# Neural-network predictions for materials that may not exist (not calculations)

## β-MoTe2(001) on an orthorhombic VB(010) substrate
ML-r2SCAN+rVV10 results
remark: this method failed a lab check
separation work: 2.01 J m⁻²

## Fm-3m TiN(100) on I-42d CuAlS2(101)
ML-r2SCAN+rVV10 results
remark: this method failed a lab check
separation work: 0.81 J m⁻²